Crystal; Symmetry; Case; Theory; Result
TaW3O12(NO2); C2; at 300 K; ML-r²SCAN+U; isotope-pure lattice thermal conductivity (LTC) 4.0 W m⁻¹ K⁻¹
Ir2Zn3P10; P21/c; temperature: 300; ML-r2SCAN; κ_L (avg., isotopically pure, 300 K, r2SCAN-BTE) 9.4 W m⁻¹ K⁻¹
ordered Mg0.25Cd0.75Te; P-43m, No. 215; T = 300 K; ML-r²SCAN+rVV10; isotope-pure lattice thermal conductivity (LTC) 4.2 W m⁻¹ K⁻¹
CdBeSe2; Cm, No. 8; T = 300 K; ML-r2SCAN; isotope-pure lattice thermal conductivity (LTC) 7.0 W m⁻¹ K⁻¹
Cs2Pb(TeO3)2; R-3m, No. 166; temperature: 300; ML-r2SCAN; κ_L (avg., isotopically pure, 300 K, r2SCAN-BTE) 0.78 W m⁻¹ K⁻¹
Cs3Mg2Ga4Sn2P15; R3m, No. 160; T = 300 K; ML-r2SCAN; isotope-pure lattice thermal conductivity (LTC) 2.86 W m⁻¹ K⁻¹
MoSi2N4; R3m, No. 160; T = 300 K; ML-r2SCAN; isotope-pure lattice thermal conductivity (LTC) 164 W m⁻¹ K⁻¹
CaZn2As2; P-3m1, No. 164; T = 300 K; ML-r2SCAN; isotope-pure lattice thermal conductivity (LTC) 5.1 W m⁻¹ K⁻¹
BeGaAlO4; Imma, No. 74; -; ML-r2SCAN; κ_L (avg., isotopically pure, 300 K, r2SCAN-BTE) 28.6 W m⁻¹ K⁻¹
Ba4SrTaFeRuO12; Cc, No. 9; T = 300 K; ML-r²SCAN+U; isotope-pure lattice thermal conductivity (LTC) 1.62 W m⁻¹ K⁻¹
Nb4Ag4Se3S9; P-1; at 300 K; ML-r2SCAN; isotope-pure lattice thermal conductivity (LTC) 1.96 W m⁻¹ K⁻¹
BiCd2SbO6; R3, No. 146; T = 300 K; ML-r2SCAN; isotope-pure lattice thermal conductivity (LTC) 2.57 W m⁻¹ K⁻¹
La2NiMnO6; C2/m; at 300 K; ML-r2SCAN; isotope-pure lattice thermal conductivity (LTC) 3.6 W m⁻¹ K⁻¹
Bi5HRu2O12; P4/nmm, No. 129; temperature: 300; ML-r²SCAN+rVV10; κ_L (avg., isotopically pure, 300 K, r2SCAN-BTE) 2.12 W m⁻¹ K⁻¹
Mn2CrInBi2S8; I4/m, No. 87; T = 300 K; ML-r²SCAN+rVV10; isotope-pure lattice thermal conductivity (LTC) 1.96 W m⁻¹ K⁻¹
AgLiSiTe3; P21, No. 4; temperature: 300; ML-r2SCAN; κ_L (avg., isotopically pure, 300 K, r2SCAN-BTE) 0.86 W m⁻¹ K⁻¹